Ca2Cu4Al5 in Fmmm, orthorhombic by ML-r²SCAN → single-crystal elastic constant C12 44 GPa
Zr6TiAl7In3 in Fdd2, orthorhombic by ML-r²SCAN → single-crystal elastic constant C12 67 GPa
Y8P3SeTe4 in R-3m, rhombohedral by ML-r²SCAN → single-crystal elastic constant C12 37 GPa
BaMn(PO4)2 in C2/m by ML-r2SCAN+U → single-crystal elastic constant C12 42 GPa
Bi6ZrO8(SbO4)2 in C2, monoclinic by ML-r²SCAN → single-crystal elastic constant C12 49 GPa
CsZnBAs2O8 in P-1, triclinic by ML-r²SCAN → single-crystal elastic constant C12 25 GPa
B6H16Cl4N2Pb in P21/c, monoclinic by ML-r2SCAN+rVV10 → single-crystal elastic constant C12 10 GPa
Hf3Zr4Ti in Pmm2 by ML-r²SCAN → single-crystal elastic constant C12 69 GPa
CdCu2Sn2Pb2S7 in P-1, triclinic by ML-r²SCAN → single-crystal elastic constant C12 30 GPa
Hg2As3Cl in C2/c, monoclinic by ML-r2SCAN+rVV10 → single-crystal elastic constant C12 34 GPa
CaFe3Mn3RuO12 in R-3, rhombohedral by ML-r2SCAN+U → single-crystal elastic constant C12 143 GPa
Hf6RhSb2 in P-62m, hexagonal by ML-r²SCAN → single-crystal elastic constant C12 99 GPa